trigonal Ca₃La₄Mg₃N₂ [P3̄m1, #164]
functional: ML-r²SCAN
net magnetization: 0.003 μB per atom

MgIn4Fe3Rh3 [Amm2]
functional: ML-r²SCAN
net magnetization: 0.001 μB per atom